Predictions of a model fitted to DFT for materials that may not exist

CuZn(110)/γ-LiAlO2-structured LiAlO₂(100) / ML-r²SCAN+rVV10 with HSE06 band edges / electron injection barrier 2.6 eV
Tl(0001)/wurtzite-structured BeO(11−20) / ML-r²SCAN+rVV10 with HSE06 band edges / electron injection barrier 4.4 eV
Ta(110)/spinel-structured ZnGa₂O₄(001) / ML-r²SCAN+rVV10 with HSE06 band edges / electron injection barrier 0.3 eV
Pt(001)/scheelite-structured SrMoO₄(001) / ML-r²SCAN+rVV10 with HSE06 band edges / electron injection barrier 1.6 eV
Pb(001)/lithiophosphate-structured Li₃PO₄(010) / ML-r²SCAN+rVV10 with HSE06 band edges / electron injection barrier 4.5 eV
CuZn(110)/orthorhombic perovskite-structured SrSnO₃(001) / ML-r²SCAN+rVV10 with HSE06 band edges / electron injection barrier 0.3 eV
Pt(001)/antifluorite-structured Na₂O(111) / ML-r²SCAN+rVV10 with HSE06 band edges / electron injection barrier 2.6 eV
Pd(001)/rutile-structured MgF₂(101) / ML-r²SCAN+rVV10 with HSE06 band edges / electron injection barrier 3.8 eV